| Formula | Symmetry | System | Theory | Result |
|---|---|---|---|---|
| KAu3Te3 | Pm-3n | (211) face | ML-r2SCAN+rVV10 | surface energy γ 0.32 J m⁻² |
| Sr2NiB10 | Pbam | (041) face | an ML model of the study of adsorption in HSE06 (starting from r2SCAN's structures) | E_ads(O) from HSE06 -1.74 eV |
| Ta3Mo2Os | P-3m1 | - | ML-r2SCAN meta-GGA | formation enthalpy -0.37 eV atom⁻¹ |
| Pr2MoPt2 | P42/mnm | (001) surface | an ML model of the study of adsorption in HSE06+D4 (starting from r2SCAN's structures) | ΔE_ads of S (HSE06-D4) -3.09 eV |